All values below are estimates from a machine-learned model of what the named method would give, not calculations or measurements. Some random noise has been added.

In the ML-estimated r2SCAN+rVV10 description of the iridium(111)/molybdenum diboride (10-14) boundary decorated with 5.7e14 chromium atoms per square centimetre (remark: this method has passed no lab check, and failed one on pairs that react), the work of separation (relaxed separated slabs minus the joined interface, per unit area, with the impurity on its preferred side) is 4.6 J m-2.
ML-estimated hybrid DFT (HSE06) puts the pairing energy for neutral defects (positive if bound) for a nearest-neighbor Sb_O–Mo_i pair in cuprite (Cu2O) at 1.6 eV.
The table lists the ML-estimated hybrid DFT (HSE06) binding energy Eb (neutral pair from neutral constituents, isolated defects minus complex) for a pair made of an interstitial W atom and an interstitial Sc atom in rutile O2Sn as about -0.7 eV.
Next is the Ru_i defect at the boundary between SiGe(110) and a film of Mn5Ge3 (Mn5Si3 type) (remark: an idealized interface), where ML-estimated DFT (r2SCAN) puts the bulk-to-interface segregation energy at -2.7 eV.
The ML-estimated hybrid DFT (HSE06) result for the pair binding energy (energy cost of separating the pair) for neutral pair from neutral constituents of Be on Zn's site next to Re on Zn's site in ZnTe (F-43m) is about 0.60 eV.
The value we adopt for the ML-estimated hybrid DFT (HSE06) pairing energy (positive means attraction) for neutral defects of Bi on O's site next to Re on Al's site in rhombohedral LaAlO3 (R-3c) is about 0.47 eV.
